Rough figures, taken from calculations and perturbed at random

Crystal, Space group, System, Method, Remark, Result
4H-SiC, -, vacancy–O defect pair (V_{Si}–Oᵢ), approximate HSE, v_Si–O_i can rearrange into a lower defect; v_Si can rearrange into a lower defect, "association energy ((V_{Si}–Oᵢ)⁻ formed from V_{Si}⁻ + Oᵢ⁰, energy released on pairing) 2.55 eV"
monoclinic HfO₂, P2₁/c, N–F defect pair (N_{O}–Fᵢ), approximate HSE, N_O–F_i(+4) can rearrange into a lower defect; the host may rearrange around N_O–F_i(+4); N_O–F_i can rearrange into a lower defect; the host may rearrange around N_O(+6); N_O(+6) may not be converged; F_i(+1) can rearrange into a lower defect; F_i can rearrange into a lower defect, "association energy (Fermi level at the host's own trapped hole's level, energy released on pairing) 1.29 eV"